Surrogate-model predictions

ML-predicted HSE06 gives a Sc–Lu defect pair (ScHf–LuHf) in polar orthorhombic hafnium oxide (#29) (remark: shallow levels aren't counted) a transition level above valence band (+2/+1) of 0.41 eV.
ML-predicted HSE06 predicts that As on C's site next to a vacancy of Si in 4H-SiC (P63mc) (remark: shallow levels aren't counted) has a transition level above valence band (-1/-2) of 2.49 eV.